Estimated by a model fitted to DFT

film of hexagonal Cd(0001) on orthorhombic PtSi(011)
functional: ML-estimated r2SCAN+rVV10
work of separation: 1.5 J/m²